These calculated values have been blurred a little, so none is exact

zinc-blende GaAs, Ga occupying one As site paired with N occupying one As site at nearest-neighbour distance; approximate HSE06; ε(-1/-2) measured down from the conduction band edge: 0.62 eV
monoclinic ZrO2 [P21/c], C substituting for O paired with one Nb atom in place of a host Zr atom at nearest-neighbour distance; approximate HSE06 (remark: the host may rearrange around C_O–Nb_Zr(+5); C_O–Nb_Zr(+5) may not be converged); depth of the +5/+3 level below the CBM: 3.26 eV
rock-salt MgO, complex of a Sc_Mg substitution and titanium replacing a magnesium atom; approximate HSE06; charge transition level (+3/+2) below the conduction band minimum: 3.81 eV
zinc-blende GaP [F-43m], substitutional N on the P site immediately neighbouring substitutional S on the P site; approximate HSE06 (remark: the host may rearrange around N_P–S_P(-1)); E_C − ε(+1/-1): 0.46 eV
alpha-Al2O3 [R-3c], Fe_Al substitution; approximate HSE06; distance of the +2/+1 level below the conduction band: 7.67 eV
silicon, Sn_Si-N_i pair; approximate HSE06; transition level below conduction band (0/-1): 0.16 eV
diamond-cubic Ge [Fd-3m], complex of a C atom occupying a Ge site and a H interstitial; approximate HSE06; E_C − ε(0/-1): 0 eV
monoclinic HfO2 [P21/c], Ti on Hf's site next to interstitial O; approximate HSE06; energy of the 0/-2 transition below the conduction band bottom: 3.58 eV
β-Ga2O3, fluorine at an oxygen site beside carbon on the oxygen site; approximate HSE06 (remark: C_O–F_O(+5) may not be converged; the host may rearrange around C_O–F_O(+3)); energy of the +5/+3 transition below the conduction band bottom: 1.94 eV
wurtzite ZnO [P63mc], first-neighbour pair formed by a vacancy on the Zn sublattice and Sn at a site normally held by Zn; approximate HSE06; +1/0 thermodynamic level below the CBM: 2.19 eV